Surrogate-model predictions

estimated r²SCAN+rVV10 run on AgScSe₂(101̄0) covered by SrIn₂O₄(100) finished: work of interfacial separation = 1.11 J/m^2
estimated r²SCAN+rVV10 run on DyH₂(110) covered by Cr(100) finished: work of interfacial separation = 1.91 J/m^2
estimated r²SCAN+rVV10 run on MgTiO₃(011̄2) covered by Ru(101̄1) (remark: this method failed a lab check: work of separation) finished: work of interfacial separation = 1.9 J/m^2
estimated r²SCAN+rVV10 run on Pt(100) covered by SrPd₅(101̄0) finished: work of interfacial separation = 3.37 J/m^2
estimated r²SCAN+rVV10 run on P43212 Cu2S(102) on I4/mmm Ba2ZnN2(101) finished: work of interfacial separation = 0.75 J/m^2
estimated r²SCAN+rVV10 run on TbMg(100) covered by Ca(100) finished: work of interfacial separation = 1.67 J/m^2
estimated r²SCAN+rVV10 run on P6322 Ni3N(0001) on P6/mmm NbAu2(10-10) finished: work of interfacial separation = 4.83 J/m^2
estimated r²SCAN+rVV10 run on P63/mmc Ti3Al(10-10) on C2/m NbTe2(20-1) finished: work of interfacial separation = 1.91 J/m^2